Approximate values from a learned model for materials that may not exist (not first-principles results).

an ML model of a dielectric-dependent hybrid with spin–orbit coupling run on β-AlGaO3/β-Ga0.5Al1.5O3 grown on β-Al0.25Ga1.75O3(001) (remark: this method failed a lab check) finished: conduction band offset Ec(β-Al1.5Ga0.5O3) − Ec(β-AlGaO3) = 0.37 eV
an ML model of a dielectric-dependent hybrid with spin–orbit coupling run on Ba0.5Pb0.5Sn0.75Ti0.25O3/Sr0.5Ba0.5HfO3 grown on CaZrO3(001) (remark: this method failed a lab check) finished: conduction band offset Ec(Ba0.5Sr0.5HfO3) − Ec(Ba0.5Pb0.5Sn0.75Ti0.25O3) = 1.38 eV
an ML model of a dielectric-dependent hybrid with spin–orbit coupling run on LaIn0.75Al0.25O3/CaSnO3 grown on PbSnO3(001) (remark: this method failed a lab check) finished: conduction band offset Ec(CaSnO3) − Ec(LaAl0.25In0.75O3) = -1.63 eV
an ML model of a dielectric-dependent hybrid with spin–orbit coupling run on Sr0.5Ba0.5TiO3/BaTiO3 grown on KTa0.25Sb0.75O3(001) (remark: this method failed a lab check) finished: conduction band offset Ec(BaTiO3) − Ec(Ba0.5Sr0.5TiO3) = -0.06 eV
an ML model of a dielectric-dependent hybrid with spin–orbit coupling run on β-Ga1.75Al0.25O3/β-Ga2O3 grown on β-Al0.75In0.5Ga0.75O3(−201) (remark: this method failed a lab check) finished: conduction band offset Ec(β-Ga2O3) − Ec(β-Al0.25Ga1.75O3) = -0.16 eV
an ML model of a dielectric-dependent hybrid with spin–orbit coupling run on β-Al0.5In0.25Ga1.25O3/β-In0.25Al0.75GaO3 grown on β-Al0.5Ga1.5O3(001) (remark: this method failed a lab check) finished: conduction band offset Ec(β-Al0.75In0.25GaO3) − Ec(β-Al0.5In0.25Ga1.25O3) = 0.25 eV
an ML model of a dielectric-dependent hybrid with spin–orbit coupling run on β-Ga1.75Al0.25O3/β-Al1.25In0.25Ga0.5O3 grown on β-Al1.25Ga0.75O3(010) (remark: this method failed a lab check) finished: conduction band offset Ec(β-Al1.25In0.25Ga0.5O3) − Ec(β-Al0.25Ga1.75O3) = 0.47 eV
an ML model of a dielectric-dependent hybrid with spin–orbit coupling run on AgNbO3/KSb0.25Ta0.75O3 grown on Ba0.5Pb0.5TiO3(001) (remark: this method failed a lab check) finished: conduction band offset Ec(KTa0.75Sb0.25O3) − Ec(AgNbO3) = 0.81 eV
an ML model of a dielectric-dependent hybrid with spin–orbit coupling run on LaGaO3/Na0.5K0.5NbO3 grown on NaTaO3(001) (remark: this method failed a lab check) finished: conduction band offset Ec(K0.5Na0.5NbO3) − Ec(LaGaO3) = -2.65 eV
an ML model of a dielectric-dependent hybrid with spin–orbit coupling run on BaTi0.25Hf0.75O3/LaLu0.5Al0.5O3 grown on BaSnO3(001) (remark: this method failed a lab check) finished: conduction band offset Ec(LaAl0.5Lu0.5O3) − Ec(BaHf0.75Ti0.25O3) = 2.32 eV
an ML model of a dielectric-dependent hybrid with spin–orbit coupling run on CaZr0.75Ti0.25O3/NaSbO3 on K0.5Ag0.5NbO3(001) (remark: this method failed a lab check) finished: conduction band offset Ec(NaSbO3) − Ec(CaZr0.75Ti0.25O3) = -2.48 eV
an ML model of a dielectric-dependent hybrid with spin–orbit coupling run on BiAl0.25Lu0.75O3/BaHf0.25Ti0.75O3 on SmScO3(001) (remark: this method failed a lab check) finished: conduction band offset Ec(BaHf0.25Ti0.75O3) − Ec(BiAl0.25Lu0.75O3) = -1.09 eV
an ML model of a dielectric-dependent hybrid with spin–orbit coupling run on AgNbO3/KNbO3 grown on NdScO3(001) (remark: this method failed a lab check) finished: conduction band offset Ec(KNbO3) − Ec(AgNbO3) = 0.01 eV
an ML model of a dielectric-dependent hybrid with spin–orbit coupling run on β-Ga0.75Al1.25O3/β-Ga2O3 grown on β-AlIn0.5Ga0.5O3(−201) (remark: this method failed a lab check) finished: conduction band offset Ec(β-Ga2O3) − Ec(β-Al1.25Ga0.75O3) = -1.01 eV
an ML model of a dielectric-dependent hybrid with spin–orbit coupling run on SrSnO3/La0.5Bi0.5Al0.25In0.75O3 grown on Sr0.5Pb0.5TiO3(001) (remark: this method failed a lab check) finished: conduction band offset Ec(La0.5Bi0.5Al0.25In0.75O3) − Ec(SrSnO3) = 0.84 eV
an ML model of a dielectric-dependent hybrid with spin–orbit coupling run on LaAl0.5Lu0.5O3/PbSnO3 on LaAl0.75Sc0.25O3(001) (remark: this method failed a lab check) finished: conduction band offset Ec(PbSnO3) − Ec(LaAl0.5Lu0.5O3) = -2.98 eV
an ML model of a dielectric-dependent hybrid with spin–orbit coupling run on Ba0.5Sr0.5Ti0.5Ge0.5O3/KNbO3 grown on BiScO3(001) (remark: this method failed a lab check) finished: conduction band offset Ec(KNbO3) − Ec(Ba0.5Sr0.5Ti0.5Ge0.5O3) = -1.43 eV
an ML model of a dielectric-dependent hybrid with spin–orbit coupling run on β-Ga1.5Al0.5O3/β-Ga1.5In0.5O3 grown on β-In0.25Ga1.75O3(010) (remark: this method failed a lab check) finished: conduction band offset Ec(β-In0.5Ga1.5O3) − Ec(β-Al0.5Ga1.5O3) = -0.84 eV
an ML model of a dielectric-dependent hybrid with spin–orbit coupling run on β-Al0.5In0.25Ga1.25O3/β-Al1.25In0.25Ga0.5O3 grown on β-AlIn0.25Ga0.75O3(001) (remark: this method failed a lab check) finished: conduction band offset Ec(β-Al1.25In0.25Ga0.5O3) − Ec(β-Al0.5In0.25Ga1.25O3) = 0.47 eV
an ML model of a dielectric-dependent hybrid with spin–orbit coupling run on Ca0.5Sr0.5TiO3/Ba0.5Pb0.5Hf0.25Ti0.75O3 grown on SrTiO3(001) (remark: this method failed a lab check) finished: conduction band offset Ec(Ba0.5Pb0.5Hf0.25Ti0.75O3) − Ec(Sr0.5Ca0.5TiO3) = -0.30 eV
an ML model of a dielectric-dependent hybrid with spin–orbit coupling run on β-AlGaO3/β-Ga2O3 grown on β-Al0.25In0.25Ga1.5O3(010) (remark: this method failed a lab check) finished: conduction band offset Ec(β-Ga2O3) − Ec(β-AlGaO3) = -1.05 eV
an ML model of a dielectric-dependent hybrid with spin–orbit coupling run on NaNbO3/Ca0.5Sr0.5ZrO3 grown on NdGaO3(001) (remark: this method failed a lab check) finished: conduction band offset Ec(Sr0.5Ca0.5ZrO3) − Ec(NaNbO3) = 2.28 eV
an ML model of a dielectric-dependent hybrid with spin–orbit coupling run on Pb0.5Sr0.5TiO3/PbTi0.75Hf0.25O3 grown on LaScO3(001) (remark: this method failed a lab check) finished: conduction band offset Ec(PbHf0.25Ti0.75O3) − Ec(Sr0.5Pb0.5TiO3) = -0.11 eV
an ML model of a dielectric-dependent hybrid with spin–orbit coupling run on Sr0.5Ca0.5TiO3/KTaO3 on YInO3(001) (remark: this method failed a lab check) finished: conduction band offset Ec(KTaO3) − Ec(Sr0.5Ca0.5TiO3) = -0.08 eV
an ML model of a dielectric-dependent hybrid with spin–orbit coupling run on PbTi0.5Sn0.5O3/CaHfO3 grown on KTaO3(001) (remark: this method failed a lab check) finished: conduction band offset Ec(CaHfO3) − Ec(PbSn0.5Ti0.5O3) = 2.46 eV
an ML model of a dielectric-dependent hybrid with spin–orbit coupling run on LaGa0.25Al0.75O3/YGaO3 grown on PbTiO3(001) (remark: this method failed a lab check) finished: conduction band offset Ec(YGaO3) − Ec(LaAl0.75Ga0.25O3) = -0.05 eV
an ML model of a dielectric-dependent hybrid with spin–orbit coupling run on β-In0.5Al1.5O3/β-Ga1.75In0.25O3 grown on β-Al1.5In0.25Ga0.25O3(001) (remark: this method failed a lab check) finished: conduction band offset Ec(β-In0.25Ga1.75O3) − Ec(β-Al1.5In0.5O3) = -0.96 eV
an ML model of a dielectric-dependent hybrid with spin–orbit coupling run on Y0.5Bi0.5Al0.5Lu0.5O3/PbTi0.5Sn0.5O3 grown on SrTiO3(001) (remark: this method failed a lab check) finished: conduction band offset Ec(PbSn0.5Ti0.5O3) − Ec(Y0.5Bi0.5Al0.5Lu0.5O3) = -1.11 eV
an ML model of a dielectric-dependent hybrid with spin–orbit coupling run on AgNbO3/BiSc0.75Al0.25O3 grown on KTa0.25Nb0.75O3(001) (remark: this method failed a lab check) finished: conduction band offset Ec(BiAl0.25Sc0.75O3) − Ec(AgNbO3) = 1.18 eV
an ML model of a dielectric-dependent hybrid with spin–orbit coupling run on β-In0.25Al0.75GaO3/β-Ga1.5Al0.5O3 grown on β-Al1.5In0.25Ga0.25O3(010) (remark: this method failed a lab check) finished: conduction band offset Ec(β-Al0.5Ga1.5O3) − Ec(β-Al0.75In0.25GaO3) = 0.01 eV
an ML model of a dielectric-dependent hybrid with spin–orbit coupling run on SrTi0.25Hf0.75O3/KTaO3 grown on CaZrO3(001) (remark: this method failed a lab check) finished: conduction band offset Ec(KTaO3) − Ec(SrHf0.75Ti0.25O3) = -1.01 eV
an ML model of a dielectric-dependent hybrid with spin–orbit coupling run on BaTiO3/Pb0.5Ba0.5TiO3 grown on SrTiO3(001) (remark: this method failed a lab check) finished: conduction band offset Ec(Ba0.5Pb0.5TiO3) − Ec(BaTiO3) = -0.04 eV